{"formula": "Ag2AuSc2GaO6", "sg": "P-3m1", "xc": "ML-hybrid DFT (HSE06)", "estimated bandgap energy [eV]": 2.2}
{"formula": "orthorhombic ScOCl (scandium oxychloride)", "sg": "Pmmn", "case": "substitutional N impurity at the O site", "xc": "ML-hybrid DFT (HSE06)", "remark": "further charges may be stable", "acceptor ionization energy (−1/0) [eV]": 1.8}
{"formula": "monoclinic ZnMnIn4S8", "sg": "Cm", "xc": "ML-r2SCAN+rVV10 and PBEsol+U", "high-frequency dielectric constant": 6.7}
{"formula": "Nb6Au3N2", "sg": "I4/mmm", "xc": "ML-DFT (r2SCAN)", "formation energy per atom [eV per atom]": -0.6}
{"formula": "ZnSSe (Se fraction 0.5625)/SiGe (Ge fraction 0.0625) heterojunction grown on GaAs(001)", "xc": "ML-HSE06 + SOC", "remark": "this method failed a lab check", "valence band offset (ZnS0.4375Se0.5625 relative to Si0.9375Ge0.0625) [eV]": -1.0}
{"formula": "MgAl3GeN5", "sg": "Pm", "xc": "ML-DFT (r2SCAN)", "formation energy per atom [eV per atom]": -1.2}
{"formula": "monolayer α-In2Se3 (octahedral In down) on Ni(100)", "xc": "ML-r2SCAN+rVV10 with HSE06 band edges", "remark": "this method failed a lab check", "n-SBH [eV]": 0.0}
{"formula": "HfIr3 on AlGaN2(10-10)", "xc": "ML-DFT (r2SCAN)", "interface energy [J m⁻²]": 1.8}
{"formula": "triclinic C9H6N2O", "sg": "P-1", "xc": "ML-r2SCAN+rVV10", "electron effective mass m* [mₑ]": 5}
{"formula": "ZrO2(100) (P42/nmc)/GeO2(10-10) (P3121) interface", "xc": "ML-r2SCAN+rVV10", "remark": "this method failed a lab check", "work of separation per unit area [J m⁻²]": 2.5}
{"formula": "Cu3Au(111)/FeSi-structured RhSi(001) stack", "xc": "ML-r2SCAN+rVV10", "remark": "this method failed a lab check", "interface separation energy [J m⁻²]": 2.7}
{"formula": "orthorhombic Zr3Mo3Se2", "sg": "Cmcm", "xc": "ML-DFT (r2SCAN)", "remark": "without LO-TO splitting", "maximum zone-center phonon frequency (no LO-TO splitting) [cm^-1]": 304}
{"formula": "monoclinic TlTa2S4", "sg": "P21/m", "xc": "ML-DFT (r2SCAN)", "estimated bandgap energy [eV]": 0.0}
{"formula": "rhombohedral KRb3Sm4Te4S4", "sg": "R3m", "case": "neutral missing S atom, μ_S at the S-rich limit", "xc": "ML-r2SCAN+rVV10", "formation energy [eV]": 5.1}
{"formula": "AlGaSb (Al fraction 0.3125)/In0.0625Al0.4375Ga0.5As0.375Sb0.625 heterojunction grown on InP(110)", "xc": "ML-HSE06 + SOC", "remark": "this method failed a lab check", "conduction band offset (In0.0625Al0.4375Ga0.5As0.375Sb0.625 relative to Al0.3125Ga0.6875Sb) [eV]": 0.1}
{"formula": "cubic BaSe (barium selenide)", "sg": "Fm-3m", "case": "(210) slab, from the bulk band edges", "xc": "ML-hybrid DFT (HSE06)", "ionization potential [eV]": 4.9}
{"formula": "trigonal Zn6Ga11Al3Ge6N26", "sg": "P3", "xc": "ML-DFT (r2SCAN)", "bulk elastic modulus [GPa]": 190}
{"formula": "Nb3RhSe8 in bilayer form", "xc": "ML-r2SCAN+rVV10", "remark": "this method failed a lab check", "separation energy per unit area [J m⁻²]": 0.36}
{"formula": "La0.75Ta0.25O0.82N0.62 glass", "xc": "ML-r2SCAN+rVV10", "remark": "a learned potential made the glass", "Young's modulus (Y) [GPa]": 80}
{"formula": "CdSe(10-10) (P63mc) covered by Ni2Ge(101) (Pnma)", "xc": "ML-r2SCAN+rVV10 with HSE06 band edges", "remark": "this method failed a lab check", "n-SBH [eV]": 0.1}
{"formula": "hexagonal Cr47FeC48", "sg": "P-62m", "xc": "ML-DFT (r2SCAN)", "formation energy per atom [eV per atom]": 0.1}
{"formula": "SiGe", "sg": "P63mc", "case": "(11-20) surface", "xc": "ML-r2SCAN+rVV10", "ionization potential [eV]": 5.0}
{"formula": "rhombohedral ZnPtO3", "sg": "R-3", "xc": "ML-DFT (r2SCAN)", "remark": "without LO-TO splitting", "maximum zone-center phonon frequency (no LO-TO splitting) [cm^-1]": 648}
{"formula": "Sr2IrIn3", "sg": "Pm", "case": "(010) surface", "xc": "an ML model of the study of adsorption in HSE06 (starting from r2SCAN's structures)", "energy of hydrogen adsorption with the Heyd–Scuseria–Ernzerhof (HSE06) functional [eV]": -0.7}
{"formula": "monoclinic C2H4N4", "sg": "Cc", "xc": "ML-r2SCAN+rVV10", "hole eff. mass [mₑ]": 8}
{"formula": "NiAl(110)/BaO-ended cubic perovskite-structured BaTiO3(001) stack", "xc": "ML-r2SCAN+rVV10", "remark": "this method failed a lab check", "interface separation energy [J m⁻²]": 0.8}
{"formula": "triclinic V2Se3", "sg": "P-1", "case": "(010) slab", "xc": "ML-DFT (r2SCAN)", "work function Φ [eV]": 5.2}
{"formula": "MgIn5", "sg": "Cmmm", "case": "(001) surface", "xc": "ML-DFT (r2SCAN)", "γ_surf [J m⁻²]": 0.4}
{"formula": "In0.1875Al0.3125Ga0.5As/GaAsSb (Sb fraction 0.25) heterojunction grown on GaAs(001)", "xc": "ML-HSE06 + SOC", "remark": "this method failed a lab check", "valence band offset (In0.1875Al0.3125Ga0.5As relative to GaAs0.75Sb0.25) [eV]": -0.5}
{"formula": "triclinic Sr21Ca3Sb8N8", "sg": "P-1", "xc": "ML-r2SCAN+rVV10", "electron effective mass m* [mₑ]": 0.5}
{"formula": "Sc2HfZrO", "sg": "P4/mmm", "case": "(001) surface", "xc": "ML-DFT (r2SCAN)", "γ_surf [J m⁻²]": 1.5}
{"formula": "Li4MgSc(PO4)3", "sg": "R3c", "xc": "ML-hybrid DFT (HSE06)", "static relative permittivity": 8}